Machine-learning estimates, not calculations

With ML-estimated r2SCAN+rVV10, we obtain for the Ti2O (10-10)/TiTc (100) interface an ideal work of separation of 6.09 J/m².
With ML-estimated r2SCAN+rVV10, we obtain for the SrHg (110)/RbHoS2 (0001) interface (remark: this method failed a lab check: work of separation) an ideal work of separation of 0.29 J/m².
Calculations on the bcc W (110)/Pt2Ge3 (100) interface with ML-estimated r2SCAN+rVV10 yield an ideal work of separation of 3.83 J/m².
Calculations on the Nb3Au (100)/V3Ge (100) interface with ML-estimated r2SCAN+rVV10 yield an ideal work of separation of 4.21 J/m².
With ML-estimated r2SCAN+rVV10, we obtain for the MoN (11-20)/CrB (021) interface an ideal work of separation of 5.53 J/m².
Calculations on the Mo (110)/rhombohedral GeTe (11-20) interface with ML-estimated r2SCAN+rVV10 (remark: this method failed a lab check: work of separation) yield an ideal work of separation of 2.62 J/m².
With ML-estimated r2SCAN+rVV10, we obtain for the As2O5 (100)/LiH (100) interface an ideal work of separation of 1.75 J/m².
With ML-estimated r2SCAN+rVV10, we obtain for the ZrH2 (101)/Sr2ZnN2 (001) interface (remark: this method failed a lab check: work of separation) an ideal work of separation of 1.06 J/m².